Q: What does ML-r2SCAN meta-GGA give for CaNi2Tl9 intermetallic (space group P6/mmm, No. 191)?
A: The plasmonic quality −ε1/ε2 at 633 nm is 0.73.

Q: What does ML-r2SCAN meta-GGA give for LaTaMo3As2Ir2 (space group P3m1, No. 156)?
A: The plasmonic quality −ε1/ε2 at 633 nm is 0.00.

Q: What does ML-r2SCAN meta-GGA give for YbAuSn intermetallic (space group P-62m, No. 189)?
A: The plasmonic quality −ε1/ε2 at 633 nm is 0.03.

Task: estimate the ML-r2SCAN meta-GGA result for Sr3Fe2Ge2B6W2 (space group C2/m, No. 12).
Answer: plasmonic quality −ε1/ε2 at 633 nm 0.01

Q: What does ML-r2SCAN meta-GGA give for Th2Zn17-type Zn17Sm2?
A: The plasmonic quality −ε1/ε2 at 633 nm is 0.00.

Q: What does ML-r2SCAN meta-GGA give for Y6Mn2Ga intermetallic (space group Immm, No. 71)?
A: The plasmonic quality −ε1/ε2 at 633 nm is 0.15.

Q: What does ML-r2SCAN meta-GGA give for Ca4RhZn3 intermetallic (space group Pmm2, No. 25)?
A: The plasmonic quality −ε1/ε2 at 633 nm is 0.75.

Task: estimate the ML-r2SCAN meta-GGA result for Y4RuMn3 (space group Pm).
Answer: plasmonic quality −ε1/ε2 at 633 nm 0.05